Estimated by a model fitted to DFT

YbIn(111) (Pm-3m)/V3S(101) (I-42m) stack
functional: estimated r2SCAN+rVV10
work of interfacial separation: 2.52 J/m2

Ta2O5(111) covered by Mg(0001)
functional: estimated r2SCAN+rVV10
remark: this method failed a lab check: a work of adhesion's change between two substrates
work of separation (WoS): 1.08 J/m2

TiC(110) covered by Fe(110)
functional: estimated r2SCAN+rVV10
remark: this method has passed no lab check, and failed one on pairs that react
work of separation (WoS): 4.68 J/m2

NbPd3(112) (I4/mmm)/PdGe(011) (Pnma) stack
functional: estimated r2SCAN+rVV10
work of interfacial separation: 2.78 J/m2

Pm-3m LuPd(111) on Fm-3m Pt(100)
functional: estimated r2SCAN+rVV10
work of interfacial separation: 4.67 J/m2

TiAl(110) (P4/mmm)/MnAs(10-10) (P63/mmc) stack
functional: estimated r2SCAN+rVV10
work of interfacial separation: 2.24 J/m2

Y2Si2O7(110) (C2/m)/GeTe(100) (Fm-3m) stack
functional: estimated r2SCAN+rVV10
work of interfacial separation: 0.42 J/m2

CrB4(100) (Pnnm)/CdS(110) (F-43m) stack
functional: estimated r2SCAN+rVV10
remark: this method failed a lab check: work of separation
work of interfacial separation: 2.1 J/m2

Ti2GaC(0001) (P63/mmc)/Mo2B(211) (I4/mcm) stack
functional: estimated r2SCAN+rVV10
work of interfacial separation: 5.17 J/m2

ZnS(10-10) (P63mc)/K2Se3(110) (Cmc21) stack
functional: estimated r2SCAN+rVV10
work of interfacial separation: 0.4 J/m2

P63mc GaN(0001)A on R-3 ScCl3(0001)
functional: estimated r2SCAN+rVV10
work of interfacial separation: 0.72 J/m2

HoS(100) (Fm-3m)/Ta2C(0001) (P-3m1) stack
functional: estimated r2SCAN+rVV10
work of interfacial separation: 2.36 J/m2

Nb3Au(111) (Pm-3n)/Cu(110) (Fm-3m) stack
functional: estimated r2SCAN+rVV10
work of interfacial separation: 4.08 J/m2

P4/mmm CoPt(101) on F-43m GaAs(111)A
functional: estimated r2SCAN+rVV10
remark: this method failed a lab check: work of separation
work of interfacial separation: 1.93 J/m2

Zr3O(10-11) (R-3c)/Rh2P(100) (Fm-3m) stack
functional: estimated r2SCAN+rVV10
work of interfacial separation: 4.75 J/m2

Fd-3m SrPd2(100) on Pm-3m ScF3(110)
functional: estimated r2SCAN+rVV10
remark: this method failed a lab check: work of separation
work of interfacial separation: 0.67 J/m2

BN(0001) (P63/mmc)/BaTe2(100) (I4/mcm) stack
functional: estimated r2SCAN+rVV10
work of interfacial separation: 0.27 J/m2

KAgO(101) (I4/mmm)/YTaO4(001) (P2/c) stack
functional: estimated r2SCAN+rVV10
work of interfacial separation: 0.72 J/m2

TaN(11-20) (P-62m)/ThRh3(100) (Pm-3m) stack
functional: estimated r2SCAN+rVV10
work of interfacial separation: 3.42 J/m2

I41md TaP(001) on Pa-3 PtAs2(110)
functional: estimated r2SCAN+rVV10
remark: this method failed a lab check: work of separation
work of interfacial separation: 3.7 J/m2

HfH2(101) (I4/mmm)/W5Si3(101) (I4/mcm) stack
functional: estimated r2SCAN+rVV10
work of interfacial separation: 3.4 J/m2

RbHoO2(10-11) (R-3m)/AlAs(110) (F-43m) stack
functional: estimated r2SCAN+rVV10
work of interfacial separation: 0.95 J/m2

CuTe(001) (Pmmn)/SrZnO2(001) (Pnma) stack
functional: estimated r2SCAN+rVV10
remark: this method failed a lab check: work of separation
work of interfacial separation: 0.46 J/m2

YGe(111) (Cmcm)/MoP(10-10) (P-6m2) stack
functional: estimated r2SCAN+rVV10
work of interfacial separation: 2.13 J/m2

Rb2SnCl6(111) (Fm-3m)/CdBr2(0001) (P63mc) stack
functional: estimated r2SCAN+rVV10
work of interfacial separation: 0.23 J/m2

Ta(100) (Im-3m)/MgAg(111) (Pm-3m) stack
functional: estimated r2SCAN+rVV10
work of interfacial separation: 3.02 J/m2

P213 PtAl(110) on Pm-3m ThTe(110)
functional: estimated r2SCAN+rVV10
work of interfacial separation: 2.83 J/m2

Pd(100) (Fm-3m)/Sb2S3(101) (Pnma) stack
functional: estimated r2SCAN+rVV10
remark: this method failed a lab check: work of separation
work of interfacial separation: 2.39 J/m2

Ag3Sn(001) (Pmmn)/Bi3Se4(0001) (R-3m) stack
functional: estimated r2SCAN+rVV10
work of interfacial separation: 0.51 J/m2

Cu(111) (Fm-3m)/Ta2AlC(0001) (P63/mmc) stack
functional: estimated r2SCAN+rVV10
work of interfacial separation: 4.55 J/m2

PrAlO3(11-20) (R-3c)/TiO2(101) (I41/amd) stack
functional: estimated r2SCAN+rVV10
work of interfacial separation: 1.67 J/m2

TaS2(0001) (P63/mmc)/KLaO2(0001) (R-3m) stack
functional: estimated r2SCAN+rVV10
remark: this method failed a lab check: work of separation
work of interfacial separation: 0.47 J/m2